Estimated by a model fitted to DFT

Calculations on R-3m PdCoO2(01-12) on P63/mmc V2GaC(0001) with ML-estimated r2SCAN+rVV10 yield a work of separation of 4.4 J/m². Calculations on Th3P4(110) grown on Li2Se(110) with ML-estimated r2SCAN+rVV10 yield a work of separation of 0.95 J/m².